## Sr5CdO6 [C2/m, no. 12], O_i center, growth conditions giving the lowest defect formation energy
ML-r2SCAN with HSE06 band edges results
remark: further charges may be stable
formation energy (E_F = E_g/2): 1.60 eV

## SrAg2SiS4 [I222, no. 23], v_S center, growth conditions giving the lowest defect formation energy
ML-r2SCAN with HSE06 band edges results
remark: further charges may be stable
formation energy (E_F = E_g/2): 1.67 eV

## K2AsS3 [C2/m, no. 12], As_S center, growth conditions giving the lowest defect formation energy
ML-r2SCAN+rVV10 with HSE06 band edges results
remark: further charges may be stable
formation energy (E_F = E_g/2): 1.74 eV

## ZrPb2O6 [C2/c, no. 15], Br_O center, growth conditions giving the lowest defect formation energy
ML-r2SCAN with HSE06 band edges results
remark: further charges may be stable
formation energy (E_F = E_g/2): 1.68 eV

## Ca3HfZr2N6 [C2/m, no. 12], La_Ca center, growth conditions giving the lowest defect formation energy
ML-r2SCAN with HSE06 band edges results
remark: further charges may be stable
formation energy (E_F = E_g/2): -0.68 eV

## Pb3O4 [P4_2/mbc, no. 135], Li_i center
an ML model of the study of a defect (r2SCAN, against HSE06's band edges) results
remark: further charges may be stable
E_form (mid-gap Fermi level, growth conditions favoring the defect): 0.67 eV

## MgO [P6_3mc, no. 186], F_O center, growth conditions giving the lowest defect formation energy
ML-r2SCAN+rVV10 with HSE06 band edges results
remark: further charges may be stable
formation energy (E_F = E_g/2): -0.84 eV

## Sr2CuGaO3S [P4/nmm, no. 129], H_i center, growth conditions giving the lowest defect formation energy
ML-r2SCAN with HSE06 band edges results
remark: further charges may be stable
formation energy (E_F = E_g/2): 1.89 eV

## BaMoO3(SeO3) [P2_1/c, no. 14], N_O center, growth conditions giving the lowest defect formation energy
ML-r2SCAN with HSE06 band edges results
remark: further charges may be stable
formation energy (E_F = E_g/2): 4.14 eV

## Hf2ON2 [P1], interstitial Hf, in the growth that favours it most
ML-r2SCAN with HSE06 band edges results
remark: further charges may be stable
formation energy (E_F = E_g/2): 4.08 eV

## LaZnPO [P4/nmm], Sm on La's site, in the growth that favours it most
ML-r2SCAN with HSE06 band edges results
remark: further charges may be stable
formation energy (E_F = E_g/2): 0.06 eV

## ZnAlPS [R3m, no. 160], Cu_Al center
an ML model of the study of a defect (r2SCAN, against HSE06's band edges, with one trapped carrier's self-interaction removed) results
remark: further charges may be stable
E_form (mid-gap Fermi level, growth conditions favoring the defect): 1.44 eV

## Mg2SiO4 [Imma, no. 74], Cl_O center
an ML model of the study of a defect (r2SCAN, against HSE06's band edges) results
remark: further charges may be stable
E_form (mid-gap Fermi level, growth conditions favoring the defect): 2.70 eV

## Ca7TaSi4O17F [Pc], interstitial H, in the growth that favours it most
ML-r2SCAN with HSE06 band edges results
remark: further charges may be stable
formation energy (E_F = E_g/2): 0.95 eV

## InP [P63mc], Fe on In's site
an ML model of the study of a defect (r2SCAN, against HSE06's band edges) results
remark: further charges may be stable
E_form (mid-gap Fermi level, growth conditions favoring the defect): 1.52 eV

## K4FeTe3 [P2_13, no. 198], Mn_Fe center
an ML model of the study of a defect (r2SCAN, against HSE06's band edges) results
remark: further charges may be stable
E_form (mid-gap Fermi level, growth conditions favoring the defect): 0.25 eV

## ordered Hg0.25Cd0.75Te [I-42m, no. 121], H_i center, growth conditions giving the lowest defect formation energy
ML-r2SCAN+rVV10 with HSE06 band edges results
remark: further charges may be stable
formation energy (E_F = E_g/2): 1.64 eV

## Bi3SbTe6 [R-3m, no. 166], I_Te center, growth conditions giving the lowest defect formation energy
ML-r2SCAN+rVV10 with HSE06 band edges results
remark: further charges may be stable
formation energy (E_F = E_g/2): 0.66 eV

## Be2PN3 [Cmc21], Sc on Be's site, in the growth that favours it most
ML-r2SCAN with HSE06 band edges results
remark: further charges may be stable
formation energy (E_F = E_g/2): 3.11 eV

## ordered Mg0.25Cd0.75Te [I-42m, no. 121], Sn_Te center, growth conditions giving the lowest defect formation energy
ML-r2SCAN+rVV10 with HSE06 band edges results
remark: further charges may be stable
formation energy (E_F = E_g/2): 2.09 eV

## Ag2CdGeSeS3 [Cm, no. 8], Ni_Cd center, growth conditions giving the lowest defect formation energy
ML-r2SCAN+rVV10 with HSE06 band edges results
remark: further charges may be stable
formation energy (E_F = E_g/2): 0.59 eV

## chalcopyrite MgGeAs2, v_Mg center
an ML model of the study of a defect (r2SCAN, against HSE06's band edges, with one trapped carrier's self-interaction removed) results
remark: further charges may be stable
E_form (mid-gap Fermi level, growth conditions favoring the defect): 1.57 eV

## SrCd(CO3)2 [Pmc2_1, no. 26], Cd_Sr center, growth conditions giving the lowest defect formation energy
ML-r2SCAN with HSE06 band edges results
remark: further charges may be stable
formation energy (E_F = E_g/2): 0.30 eV

## TiVO4(NO3) [Imm2], interstitial H, in the growth that favours it most
ML-r2SCAN with HSE06 band edges results
remark: further charges may be stable
formation energy (E_F = E_g/2): -0.33 eV

## LuTaO4 [C2/c, no. 15], Zn_O center, growth conditions giving the lowest defect formation energy
ML-r2SCAN with HSE06 band edges results
remark: further charges may be stable
formation energy (E_F = E_g/2): 2.20 eV

## In3AlSb4 [I-42m], interstitial H, in the growth that favours it most
ML-r2SCAN+rVV10 with HSE06 band edges results
remark: further charges may be stable
formation energy (E_F = E_g/2): 1.87 eV

## MgNi4O5 [P3m1, no. 156], Mn_Ni center, growth conditions giving the lowest defect formation energy
ML-r2SCAN with HSE06 band edges results
remark: further charges may be stable
formation energy (E_F = E_g/2): 0.34 eV

## SrCaSi [Pnma, no. 62], Ca_i center, growth conditions giving the lowest defect formation energy
ML-r2SCAN with HSE06 band edges results
remark: further charges may be stable
formation energy (E_F = E_g/2): 1.93 eV

## BaSr3ZnPb3O11 [P2_1/c, no. 14], F_O center, growth conditions giving the lowest defect formation energy
ML-r2SCAN with HSE06 band edges results
remark: further charges may be stable
formation energy (E_F = E_g/2): -0.18 eV

## Ba9Cu2Zn4O14 [C2/m], K on Zn's site, in the growth that favours it most
ML-r2SCAN with HSE06 band edges results
remark: further charges may be stable
formation energy (E_F = E_g/2): 1.17 eV

## Rb2Mg3SiAs4 [C222, no. 21], B_Si center
an ML model of the study of a defect (r2SCAN, against HSE06's band edges) results
remark: further charges may be stable
E_form (mid-gap Fermi level, growth conditions favoring the defect): 1.54 eV

## InGeO3 [P-31m, no. 162], F_O center, growth conditions giving the lowest defect formation energy
ML-r2SCAN with HSE06 band edges results
remark: further charges may be stable
formation energy (E_F = E_g/2): -0.13 eV